| formula | space group | functional | result |
|---|---|---|---|
| Ca₃LaMg₄ | #123 | ML-r²SCAN | bulk modulus −V(∂P/∂V) 28 GPa |
| BaSr3Ca4Zn3CdP8 | P1 | ML-r2SCAN+rVV10 and r2SCAN | maximum longitudinal piezoelectric stress coefficient 0.9 C/m² |
| Sc6BSe5 | C2/m | ML-r²SCAN | atomization energy per atom 5.2 eV per atom |
| Tb₄Yb₂Si₃Se₃ | #122 | ML-r²SCAN | lower limit of lattice thermal conductivity 0.61 W/m·K |